# Surrogate-model predictions for materials that may not exist (not calculations)

## Tb2Sc2NiS7 (R3c)
ML-r2SCAN results
modulus of elasticity in shear: 35.0 GPa